According to ML-r2SCAN with HSE06 band edges, an Al-for-Bi substitution in tetragonal BiAgPtS$_{3}$ [No. 129] (in the growth regime where the defect forms most readily) (remark: further charges may be stable) has an energy of defect formation with the Fermi level at the gap centre of 1.5 eV.
According to ML-DFT-r2SCAN, dilute-limit W incorporation in A15 Ta has a solution energy referenced to the solute's elemental chemical potential of -0.1 eV.
At the ML-DFT-r2SCAN level, the cubic Ru$_{2}$NiSi(110) surface [No. 225] shows a workfunction of 4.9 eV.
At the ML-r2SCAN+rVV10 level, amorphous C58Ti42 at 1.963 g/cm³ (remark: a learned potential made the glass) shows a formation energy E$_{f}$ of -0.3 eV/atom.